Values estimated by a neural network for known or invented materials.

With ML-r2SCAN+rVV10, we obtain for Te54Nb23Se23 glass (remark: a learned potential made the glass) a density of 5.3 g/cm³.
Calculations on Ba7Fe8PdAs16O44 (space group Pm) with ML-GW (G0W0 from r2SCAN) yield a predicted band gap of 2.5 eV.
Calculations on the Co(10-10)–1L Bi2Se3 interface with ML-r2SCAN+rVV10 with HSE06 band edges (remark: this method failed a lab check) yield an electron barrier of -0.6 eV.
Calculations on LiSiBC (space group P1) with ML-r2SCAN, quasi-harmonic to first order yield a mean linear thermal expansion at 300 K by r2SCAN of 8 10⁻⁶/K.
With ML-RPBE, we obtain for the (103) facet of Ga3Ru2Fe (space group P4/mmm) an adsorption energy of CH3 by RPBE of 0.8 eV.
Calculations on RhKF4 (space group P21/c) with ML-DFT (r2SCAN) yield a mean electron effective mass of 4 electron masses.
With ML-r2SCAN+rVV10 with HSE06 band edges, we obtain for monolayer ZrS3 on NbS2 (remark: this method failed a lab check) an electron barrier of 1.5 eV.
With ML-r2SCAN+rVV10 with HSE06 band edges, we obtain for a Mo(110)/LaScO3(100) stack an electron barrier of 1.7 eV.